Estimates only: a machine-learned model predicted what each named method would give, and no value below is a calculation or measurement. Some random noise has been added.

The bulk-to-interface transfer energy (dopant energy at the best interface site minus that in the semiconductor) obtained with ML-r2SCAN for interstitial titanium at the interface that Si(110) forms with Zn (hcp) (remark: an idealized interface) is -1.85 eV.
Result for an extra molybdenum atom between lattice sites at the buried interface of LaGe-covered Ge(110) (remark: an idealized interface), ML-r2SCAN level, segregation energy per dopant atom: about -1.8 eV.
Q: What is the ML-r2SCAN segregation energy for the Co_i defect at the plane of contact between ZrSi and Ge(110) (remark: an idealized interface)? A: -2.2 eV.
For a system consisting of gallium on the Si sublattice where LaSn$_3$ meets Si(110) (remark: an idealized interface), the ML-r2SCAN best-site segregation energy (interface minus semiconductor interior) is about -1.2 eV.
In the ML-r2SCAN description of the Be (hcp)/Ge(110) interface with the zinc interstitial (remark: an idealized interface), the interfacial dopant segregation energy is -1.84 eV.
In the ML-r2SCAN description of an interstitial fluorine atom at the YNi/Si(001) interface (remark: an idealized interface), the bulk-to-interface segregation energy is -2.0 eV.
Our ML-r2SCAN estimate of the interfacial dopant segregation energy for one titanium atom in an interstitial position at the interface between Sc and Ge(001) (remark: an idealized interface) is -1.2 eV.
Our ML-r2SCAN estimate of the interfacial dopant segregation energy for the Pd_i defect at the junction of Hf and Si(110) (remark: an idealized interface) is -1.99 eV.
In this work, the interface segregation energy for a single tungsten interstitial at an interface site in the Nb$_3$Rh/Si(110) stack (remark: an idealized interface) at the ML-r2SCAN level is -2.9 eV.
The ML-r2SCAN functional places the segregation energy per atom (most stable interface position minus a position inside the semiconductor) for nitrogen occupying one Si site where WGe$_2$ (MoSi2 type) meets Si(110) (remark: an idealized interface) at about -1.7 eV.
With the ML-r2SCAN functional, the segregation energy per atom (most stable interface position minus a position inside the semiconductor) for substitutional selenium where ZrGe (FeB type) meets Si(111) (remark: an idealized interface) works out to -1.52 eV.
The best-site segregation energy that ML-r2SCAN assigns to a-Ga$_2$O$_3$ on Si(001) with a substitutional selenium atom at the interface (remark: an idealized interface; a learned potential made the glass) is -1.07 eV.
At the ML-r2SCAN level, the minimum segregation energy (interface minus semiconductor interior, at the most favourable site) for a single chromium interstitial at an interface site in the Zr$_2$Ag/Ge(001) stack (remark: an idealized interface) is about -3.04 eV.
Property: segregation energy (dopant energy at the best interface site minus that inside the semiconductor); system: the antimony-on-Si substitution in the interfacial region of ScB$_{12}$/Si(001) (remark: an idealized interface); ML-r2SCAN value: -1.19 eV.
For the lithium interstitial at the buried interface of WGe$_2$-covered Si(110) (remark: an idealized interface), the interface segregation energy (referenced to the dopant inside the semiconductor, negative if the best interface site attracts it) at the ML-r2SCAN level of theory is -0.47 eV.
If you need the segregation energy (best interface site versus semiconductor bulk, negative values favour pile-up) for an extra palladium atom between lattice sites at the boundary between Si(111) and a film of BaGe (relaxed from COD 2311050) (remark: an idealized interface), ML-r2SCAN gives -1.7 eV.
The table lists the ML-r2SCAN energy of segregation (dopant at the optimal interface site minus dopant in the semiconductor) for the B_Si substitutional defect at the interface that SiGe(001) forms with MnSi (FeSi type) (remark: an idealized interface) as -0.8 eV.
